Estimates, from a fitted model

For each compound: ML-estimated energy gap [electron-volts]; ML-estimated volume per atom [Å^3]; ML-estimated highest zone-center phonon frequency [cm⁻¹]; ML-estimated Young's modulus [GPa]; ML-estimated Debye temperature θ_D [K]
Lu$_{0.36}$Nd$_{0.64}$VO$_4$, 3.55 13.89 900 126 390
Lu0.8Eu0.2PO4, 5.34 11.92 1100 166 470
CdLi$_2$GeSe$_4$, 2.20 24.3 370 39.3 230
Lu$_2$BaMg$_{0.6}$Ni$_{0.4}$O$_5$, 3.43 13.36 740 196 380
K$_{0.4}$Cs$_{0.6}$Br, 6.84 40.9 110 17.6 140
PbH$_6$N$_2$Se, 2.63 12.86 2900 27.3 220
Pr$_{0.6}$Gd$_{0.4}$IO, 4.27 25.1 500 55 200
NaS$_{1.8}$Se$_{0.2}$, 2.35 23.3 460 28.1 250
CaHf(PO4)2, 6.57 12.49 1200 132 480
Cu$_{0.59}$Ga$_{0.575}$Ge$_{0.378}$Si$_{0.042}$S$_2$, 2.47 19.89 450 78 330
Pb$_{10}$Fe$_3$Cl$_3$O$_{13}$, 2.05 18.63 660 49.1 190
HgInSbS, 0.42 29.0 280 45.5 170
CsV2PO8, 2.44 15.38 1200 64 330
Sr$_2$MnO$_8$K$_8$, 1.75 19.22 520 53 310
La$_{0.22}$Y$_{0.78}$H$_3$, 2.38 10.15 1600 121 490
Ga$_{0.16}$Al$_{3.84}$GeSe$_7$, 2.79 25.1 420 48.7 250
Rb₂Ir(IO₃)₆, 2.27 16.13 850 38.2 210
GeH5CI0.52Br2.48N2, 2.63 17.30 2900 14.9 170
Sb$_2$PdS$_6$, 1.10 21.9 410 46.7 230
Sb$_4$Ca$_7$O$_{13}$ (C2/m), 3.56 16.31 670 74 330
MgO2, 6.15 9.47 890 230 820
Zn0.74Cd0.26Cu2SnS4 (I-4), 1.45 20.3 350 75 300
Mg$_{0.57}$Ni$_{0.43}$O, 3.88 9.27 530 264 730
InHS$_2$, 2.95 20.6 1800 37.6 230
NiAs$_2$Hf$_4$O$_8$F$_{12}$, 4.93 13.65 960 102 350
Ba1.7Sr0.3CrTaO6, 2.63 13.33 800 233 460
Al$_3$Cs$_3$Ge$_7$Se$_{20}$, 2.34 29.0 410 32.3 180
La2Mn(SeS)2, 1.76 24.8 310 72 240
EuRbBr$_3$, 2.96 38.2 160 21.8 140
PAl3O6, 7.23 11.36 1100 157 650
Fe0.48Cd0.52Sb2O4 (P42/mbc), 1.91 15.77 710 55 250
Ge$_{0.97}$Ti$_{0.016}$Sn$_{0.004}$Sb$_{0.02}$Te, 0.66 27.5 160 53 210